Estimated by a model fitted to DFT

Crystal, Functional, Remark, Work of separation [J/m²]
Pnma CoB(110) on Fd-3m PrPt2(100), ML-predicted r²SCAN+rVV10, -, 3.82
Au (100) (Fm3̄m) on a Sr₃P₄ (100) (Fdd2) substrate, ML-predicted r²SCAN+rVV10, this method failed a lab check: work of separation, 1.81
Fm-3m ScSe(100) on Pm-3m LuMg(100), ML-predicted r²SCAN+rVV10, -, 1.95
Cmcm HfTe5(010) on P-62m TaN(10-10), ML-predicted r²SCAN+rVV10, -, 1.36
MoP (101̄1) (P6̄m2) on an YF₃ (010) (Pnma) substrate, ML-predicted r²SCAN+rVV10, this method failed a lab check: work of separation, 0.74
ErMg (111) (Pm3̄m) on an YbPd (110) (Pm3̄m) substrate, ML-predicted r²SCAN+rVV10, -, 2.28
YSi₂ (101̄1) (P6/mmm) on a NiGe (101) (Pnma) substrate, ML-predicted r²SCAN+rVV10, -, 2.34
Fm-3m Pt(100) on R-3c GaF3(01-12), ML-predicted r²SCAN+rVV10, this method failed a lab check: work of separation, 0.53
Ga₂Te₅ (100) (I4/m) on a ThO₂ (111) (Fm3̄m) substrate, ML-predicted r²SCAN+rVV10, -, 0.42
BaSrTi₂O₆ (110) (I4mm) [perovskite (100)] on a CaSnO₃ (101̄4) (R3̄) substrate, ML-predicted r²SCAN+rVV10, -, 1.35
Pd (111) (Fm3̄m) on a TiSe₂ (0001) (P3̄m1) substrate, ML-predicted r²SCAN+rVV10, -, 1.42
Ti₂AlC (0001) (P6₃/mmc) on a Ba₃SnO (100) (Pm3̄m) substrate, ML-predicted r²SCAN+rVV10, -, 2
Ni₂In₃ (0001) (P3̄m1) on a Fe₃C (010) (Pnma) substrate, ML-predicted r²SCAN+rVV10, -, 3.03
Pm-3m TiRe(110) on I41/amd Mo2N(100), ML-predicted r²SCAN+rVV10, -, 4.87
Fm-3m TiC(100) on Im-3m V(100), ML-predicted r²SCAN+rVV10, -, 4.86
I4/mmm Ca4As2O(001) on R-3m AgScO2(01-12), ML-predicted r²SCAN+rVV10, -, 1.07
TbAs (100) (Fm3̄m) on a MgPd (110) (Pm3̄m) substrate, ML-predicted r²SCAN+rVV10, -, 1.5
IrGe (001) (Pnma) on a CuBr (110) (F4̄3m) substrate, ML-predicted r²SCAN+rVV10, this method failed a lab check: work of separation, 0.97
Pm-3n Nb3Sn(111) on P-3m1 ZrSe2(0001), ML-predicted r²SCAN+rVV10, this method failed a lab check: work of separation, 1.73
P63/mmc Hf2S(10-12) on Fm-3m HgF2(111), ML-predicted r²SCAN+rVV10, this method failed a lab check: work of separation, 5.31
MgCu₂ (111) (Fd3̄m) on a CdGeAs₂ (110) (I4̄2d) substrate, ML-predicted r²SCAN+rVV10, this method failed a lab check: work of separation, 1.73
ScRh₃ (110) (Pm3̄m) on a TmTl (110) (Pm3̄m) substrate, ML-predicted r²SCAN+rVV10, -, 4.01
P63mc MoN(10-10) on Pm-3m UO3(110), ML-predicted r²SCAN+rVV10, this method failed a lab check: work of separation, 1.66
Cr₂AlC (0001) (P6₃/mmc) on an YOF (0001) (R3̄m) substrate, ML-predicted r²SCAN+rVV10, this method failed a lab check: work of separation, 0.82